Machine-learning estimates, not calculations

Q: What does ML-estimated r²SCAN+rVV10 give for a tetragonal TaRu(111)/trigonal Pd₃P₂S₈(0001) junction (remark: this method failed a lab check: work of separation)?
A: The work of separation (WoS) is 1.3 J/m^2.

Task: estimate the ML-estimated r²SCAN+rVV10 result for a cubic RuAl(100)/tetragonal GeO₂(100) junction (remark: this method failed a lab check: work of separation).
Answer: work of separation (WoS) 3 J/m^2

Task: estimate the ML-estimated r²SCAN+rVV10 result for a tetragonal YSi₂(001)/orthorhombic CaAg(010) junction.
Answer: work of separation (WoS) 1.7 J/m^2

Task: estimate the ML-estimated r²SCAN+rVV10 result for a tetragonal Pt₃Ge(101)/CsCl-type PrMg(100) junction.
Answer: work of separation (WoS) 3.7 J/m^2

Q: What does ML-estimated r²SCAN+rVV10 give for a tetragonal AgInSe₂(110)/cubic Li₂Se(110) junction?
A: The work of separation (WoS) is 0.9 J/m^2.

Q: What does ML-estimated r²SCAN+rVV10 give for a cubic Cs₂TeCl₆(110)/cubic CaF₂(110) junction?
A: The work of separation (WoS) is 0.2 J/m^2.

Task: estimate the ML-estimated r²SCAN+rVV10 result for Pm-3m TmTl(111) on I4/mmm MoSi2(001).
Answer: work of separation (WoS) 2.6 J/m^2

Q: What does ML-estimated r²SCAN+rVV10 give for a FeB-type ZrGe(010)/orthorhombic Zr₂Se(100) junction?
A: The work of separation (WoS) is 1.8 J/m^2.

Task: estimate the ML-estimated r²SCAN+rVV10 result for a tetragonal InGaAs₂(100) [zincblende (110)]/orthorhombic Sc₂S₃(001) junction.
Answer: work of separation (WoS) 0.5 J/m^2

Task: estimate the ML-estimated r²SCAN+rVV10 result for Pm-3n V3Ge(100) on Cmcm MgTi2O5(001) (remark: this method failed a lab check: work of separation).
Answer: work of separation (WoS) 2.4 J/m^2

Q: What does ML-estimated r²SCAN+rVV10 give for a hexagonal WC(112̄0)/WC-type ZrTe(112̄0) junction?
A: The work of separation (WoS) is 2.6 J/m^2.

Task: estimate the ML-estimated r²SCAN+rVV10 result for a tetragonal ZnGa₂S₄(100)/cubic perovskite SrMnO₃(100) junction.
Answer: work of separation (WoS) 0.8 J/m^2

Task: estimate the ML-estimated r²SCAN+rVV10 result for a tetragonal TaTe₄(100)/tetragonal LaOBr(001) junction (remark: this method failed a lab check: work of separation).
Answer: work of separation (WoS) 0.2 J/m^2

Task: estimate the ML-estimated r²SCAN+rVV10 result for a hexagonal Hf(0001)/cubic PtAl(111) junction.
Answer: work of separation (WoS) 4.5 J/m^2

Task: estimate the ML-estimated r²SCAN+rVV10 result for a tetragonal Cu₂ZnGeS₄(110)/anosovite-type Ta₃N₅(001) junction.
Answer: work of separation (WoS) 1.1 J/m^2

Task: estimate the ML-estimated r²SCAN+rVV10 result for a tetragonal ZnF₂(101)/orthorhombic perovskite NdRhO₃(011) junction.
Answer: work of separation (WoS) 1.6 J/m^2

Q: What does ML-estimated r²SCAN+rVV10 give for Cmcm NaAlF4(010) on P2/c ScTaO4(110)?
A: The work of separation (WoS) is 1.1 J/m^2.

Task: estimate the ML-estimated r²SCAN+rVV10 result for I4/mmm TiAl3(101) on Pm-3m LiTl(110).
Answer: work of separation (WoS) 1.9 J/m^2

Q: What does ML-estimated r²SCAN+rVV10 give for a rhombohedral Y₂C(0001)/hexagonal LaCu₂(101̄1) junction?
A: The work of separation (WoS) is 1.9 J/m^2.

Task: estimate the ML-estimated r²SCAN+rVV10 result for C2/c Nb2O5(100) on R-3c Fe2O3(01-12).
Answer: work of separation (WoS) 2.4 J/m^2

Q: What does ML-estimated r²SCAN+rVV10 give for a cubic Mo₃Si(110)/cubic ScPt(110) junction?
A: The work of separation (WoS) is 3.3 J/m^2.

Task: estimate the ML-estimated r²SCAN+rVV10 result for a tetragonal InBi(102)/orthorhombic IrGe(001) junction.
Answer: work of separation (WoS) 1.7 J/m^2

Q: What does ML-estimated r²SCAN+rVV10 give for an orthorhombic RuAs₂(101)/cubic ScPtSb(100) junction?
A: The work of separation (WoS) is 2.2 J/m^2.

Q: What does ML-estimated r²SCAN+rVV10 give for a tetragonal Zr₃Te(110)/cubic Ca(110) junction?
A: The work of separation (WoS) is 1.7 J/m^2.